Formula; Symmetry; Case; Theory; Remark; Result
P-6m2 WC(10-10) on P63/mmc BaAgP(0001); -; -; ML-r2SCAN+rVV10 with HSE06 band edges; this method failed a lab check; electron barrier 0.93 eV
AuTiOF3; P4/nmm; O antisite on the F site; ML-r2SCAN with HSE06 band edges; further charges may be stable; transition level above valence band (0/-1) 0.53 eV
Re on O-terminated diamond(110); -; -; ML-r2SCAN with HSE06 band edges; this method failed a lab check; electron barrier 3.58 eV
amorphous (B2O3)0.519(Al2O3)0.333(BaO)0.148; -; -; ML-r2SCAN+rVV10; a learned potential made the glass; density 2.71 g/cm³
ZrLi3F7; Cm; -; ML-DFT-r2SCAN; -; mean electron mass 13.9 m_e
Sn in W at 500 K; -; -; ML-DFT-r2SCAN; -; free energy of segregation to grain boundaries -1.55 eV
MgSe0.875Te0.125/GaAs0.25P0.75 on GaAs(110); -; -; ML-HSE06 with spin–orbit coupling; this method failed a lab check; electron barrier from the first layer into the second -0.11 eV
MnRh5Pt3; Imm2; (100) surface; ML-DFT-r2SCAN; -; surface energy 2.21 J/m2
In3Hf10Sb3; P-62m; -; ML-DFT-r2SCAN; -; plasma frequency 2.54 eV
R-3m RbSmO2(10-14) on R3m Sb2TeSe2(0001); -; -; ML-r2SCAN+rVV10; this method failed a lab check; work of separation 0.32 J/m²
Sn4Rb11Ge6Br10Cl21; P-1; -; ML-r2SCAN+rVV10; -; hole mass 0.37 m_e
PtSc gate electrode on a-HfSiO4; -; -; ML-DFT-r2SCAN; a learned potential made the glass; unrelaxed work of separation 2.12 J/m²
zinc-blende MgS; -; Au substitutional on Mg, in the growth that favours it most; ML-r2SCAN with HSE06 band edges; further charges may be stable; formation energy with Fermi level in mid gap 1.10 eV
Mg2SnTe12Pt3; P21/m; -; ML-r2SCAN+rVV10; -; plasma frequency 1.89 eV
OF7S; Pm; -; ML-PBE0; -; predicted band gap 6.32 eV
Tb3Si3PaO13; Pm; -; ML-DFT-r2SCAN; 4f levels left out; predicted band gap 3.22 eV
AlZnNiRh; F-43m; -; ML-DFT-r2SCAN; -; predicted band gap 0.00 eV
Ta(110) deposited on SiC(110) (zinc blende type); -; -; ML-r2SCAN+rVV10; this method failed a lab check; work of separation 4.25 J/m²
amorphous (SiO2)0.54(HfO2)0.46; -; -; ML-r2SCAN with HSE06's shift; "a learned potential made the glass; this method failed a lab check"; predicted Tauc gap 6.04 eV
Pt2CaBaSe4; P4/n; -; ML-r2SCAN+rVV10; -; hole mass 1.13 m_e
Bi2Gd4O9; P-3m1; -; ML-r2SCAN, quasi-harmonic to first order; -; mean linear thermal expansion at 300 K by r2SCAN 5.9 10⁻⁶/K
SnAg10In; C2/m; -; ML-DFT-r2SCAN; -; plasma frequency 6.40 eV
Ba2NF(10-14) (R-3m) covered by Mo2B(101) (I4/mcm); -; -; ML-r2SCAN+rVV10 with HSE06 band edges; this method failed a lab check; electron barrier 0.21 eV
PdRuTi2Sb2; I-42d; -; ML-DFT-r2SCAN; without LO-TO splitting; top optical phonon 259 cm-1